Machine-learning estimates, not calculations

surrogate DFT-HSE06 predicts that the Sc_Hf-In_Hf complex in ferroelectric orthorhombic HfO2 has an association energy ((In_Hf–Sc_Hf) (q = 0) from In_Hf (q = 0) + Sc_Hf (q = 0), energy cost of separating the pair) of 0.78 eV.